A fitted model's guesses for real and hypothetical materials (not first-principles results)

The (110) facet of Nb3W5 (Im-3m) was studied in ML-RPBE, where its DFT-RPBE adsorption energy E_ads of H equals -0.77 eV.

The (001) facet of CaAg2Zn4 (I4/mmm) was studied in an ML model of the study of adsorption in HSE06 (starting from r²SCAN's structures), where its HSE06 adsorption energy of H equals -0.03 eV.

Within ML-DFT (r2SCAN), the (13-1) facet of ZrTiO3 (C2) is found to have a CO adsorption energy (r2SCAN) of -1.71 eV.

Within ML-DFT (r2SCAN), the (021) facet of Ca4HfGa12Fe7 (P-1) is found to have a hydrogen adsorption energy calculated with the r²SCAN functional of -0.67 eV.

Within an ML model of the study of adsorption in HSE06+D4 (starting from r²SCAN's structures), the (110) surface of Na3AuO2 (Ibam) is found to have a HSE06+D4 adsorption energy of fluorine of -0.58 eV.

Within ML-DFT (r2SCAN), the (011) surface of HfV2C2 (Immm) is found to have an OOH adsorption energy (r2SCAN) of 1.53 eV.

The (001) surface of LiMg6Cu (I4/mmm) was studied in ML-DFT (r2SCAN), where its H2O adsorption energy (r2SCAN) equals -0.56 eV.

Within ML-BEEF-vdW, on RPBE's structures, the (100) facet of Sc12Co6Ge (Im-3) is found to have a H adsorption energy (BEEF-vdW) of -0.90 eV.

The (201) surface of Ta2Rh5Ge (Pbam) was studied in ML-RPBE, where its DFT-RPBE adsorption energy E_ads of H equals -0.59 eV.

The (100) facet of CrFe2Ir (I4/mmm) was studied in ML-RPBE, where its *OH adsorption energy ΔE from RPBE equals -0.75 eV.

The (0001) facet of TiNi3Si2 (P-3m1) was studied in an ML model of the study of adsorption in HSE06 (starting from r²SCAN's structures), where its HSE06 adsorption energy of H equals -0.10 eV.

Within an ML model of the study of adsorption in HSE06 (starting from r²SCAN+rVV10's structures), the (010) facet of Pr5As4Se (Immm) is found to have a HSE06 adsorption energy of CO of -0.47 eV.

Within an ML model of the study of adsorption in HSE06 (starting from r²SCAN+rVV10's structures), the (12-32) facet of MgMnCuRuO6 (R-3m) is found to have a HSE06 adsorption energy of C of 3.12 eV.

Within ML-BEEF-vdW, on RPBE's structures, the (104) facet of Fe4Ni3Si (P4/mmm) is found to have a H adsorption energy (BEEF-vdW) of -0.60 eV.

The (40-3) facet of CsRbSiTe2S (C2/m) was studied in ML-RPBE, where its *CO adsorption energy ΔE from RPBE equals -0.03 eV.

Within ML-DFT (r2SCAN), the (0001) facet of In4Si (P-3) is found to have a hydrogen adsorption energy calculated with the r²SCAN functional of 0.42 eV.

Within ML-BEEF-vdW, on RPBE's structures, the (111) facet of LaYTi4 (F-43m) is found to have a Cl adsorption energy (BEEF-vdW) of -3.01 eV.

Within ML-RPBE, the (01-12) facet of Li4Pu6Zn5Cu6Pt6 (P-3m1) is found to have a DFT-RPBE adsorption energy E_ads of S of -2.24 eV.

Within ML-RPBE, the (210) facet of In2Pt (Pnma) is found to have a DFT-RPBE adsorption energy E_ads of H of 0.04 eV.

The (001) surface of CuIr3 (I4/mmm) was studied in ML-RPBE, where its DFT-RPBE adsorption energy E_ads of H equals -0.30 eV.

The (001) facet of Pt2HfSi (Cmcm) was studied in ML-DFT (r2SCAN), where its carbon adsorption energy calculated with the r²SCAN functional equals 2.58 eV.

Within ML-DFT (r2SCAN), the (10-14) surface of ScVC2 (R-3m) is found to have a CH3 adsorption energy (r2SCAN) of 0.13 eV.

Within ML-RPBE, the (105) surface of In5Fe2 (I4/mmm) is found to have a *COOH adsorption energy ΔE from RPBE of -0.35 eV.

Within an ML model of the study of adsorption in HSE06 (starting from r²SCAN's structures), the (110) facet of V6Sb7 (I4/mmm) is found to have a HSE06 adsorption energy of H of -0.55 eV.

Within ML-RPBE, the (10-11) surface of BaMg2As2 (P-3m1) is found to have a DFT-RPBE adsorption energy E_ads of N of 1.68 eV.

Within an ML model of the study of adsorption in HSE06 (starting from r²SCAN's structures), the (221) facet of Ti4AgGa7Al4 (P-42m) is found to have a HSE06 adsorption energy of OH of -1.24 eV.

The (100) facet of InTi3N5 (P4/nmm) was studied in ML-RPBE, where its DFT-RPBE adsorption energy E_ads of H equals -0.77 eV.

Within an ML model of the study of adsorption in HSE06+D4 (starting from r²SCAN's structures), the (11-23) facet of NiAl2SiO6 (R3) is found to have a HSE06+D4 adsorption energy of oxygen of 2.59 eV.

The (103) facet of Ca6MoO8 (I4/mmm) was studied in an ML model of the study of adsorption in HSE06 (starting from r²SCAN's structures), where its HSE06 adsorption energy of S equals -1.67 eV.

Within an ML model of the study of adsorption in HSE06+D4 (starting from r²SCAN's structures), the (130) facet of ZrNb8GaRh3 (C2) is found to have a HSE06+D4 adsorption energy of hydrogen of -1.30 eV.

The (111) surface of Zr3Ru (Fm-3m) was studied in ML-RPBE, where its DFT-RPBE adsorption energy E_ads of H equals -0.83 eV.

The (010) facet of CaGa5Si3 (Pm) was studied in ML-RPBE, where its DFT-RPBE adsorption energy E_ads of H equals -0.28 eV.